Estimated by a model fitted to DFT

Formula; Space group; System; Functional; Result
HZO (HfZrO4); #7; V_Zr–Se_O pair, modeled as an ordered alloy; ML-estimated HSE; association energy for Se_O^0 + V_Zr^4- ⇌ (Se_O-V_Zr)^4- (energy released on pairing) 1.51 eV
IGZO (InGaZnO4); #10; Ta_In–Si_O pair, modeled as an ordered alloy; estimated HSE; association energy for Fermi level at the conduction band minimum (energy released on pairing) 1.92 eV
theta-alumina; #12; V_O–K_Al pair; ML-HSE; association energy for Fermi level at the conduction band minimum (energy released on pairing) 1.13 eV
4H-silicon carbide; -; Si_C–Ag_Si pair; ML-predicted HSE; association energy for Fermi level in the middle of the gap (energy released on pairing) 1.24 eV
monoclinic hafnium oxide; #14; Li_i–Te_O pair; ML-HSE; association energy for Te_O^0 + Li_i^+ ⇌ (Te_O-Li_i)^+ (energy released on pairing) 0.3 eV
aluminum nitride (AlN); -; C_i–S_N pair; ML-predicted HSE; association energy for neutral pair from neutral constituents (energy released on pairing) 2.59 eV
zinc oxide (ZnO); -; Cl_O–Ba_Zn pair; ML-estimated HSE; association energy for Ba_Zn^0 + Cl_O^+ ⇌ (Ba_Zn-Cl_O)^+ (energy released on pairing) 0.03 eV
β-gallium oxide; -; V_Ga–Ag_Ga pair; ML-predicted HSE; association energy for Ag_Ga^2- + V_Ga^2- ⇌ (Ag_Ga-V_Ga)^4- (energy released on pairing) -0.62 eV
beta-silicon nitride; #176; Mn_i–H_i pair; estimated HSE; association energy for H_i^- + Mn_i^+ ⇌ (H_i-Mn_i)^0 (energy released on pairing) 2.01 eV
monoclinic zirconia; #14; Zn_Zr–Ba_Zr pair; ML-predicted HSE; association energy for Ba_Zr^2- + Zn_Zr^2- ⇌ (Ba_Zr-Zn_Zr)^4- (energy released on pairing) -0.15 eV
germanium (Ge); -; B_Ge–Ag_Ge pair; estimated HSE; association energy for Ag_Ge^0 + B_Ge^- + h⁺ ⇌ (Ag_Ge-B_Ge)^0 (energy released on pairing) 0.25 eV
rutile GeO2; P42/mnm; Te on O's site next to interstitial Na; surrogate HSE; association energy for Fermi level in the middle of the gap (energy released on pairing) 0.29 eV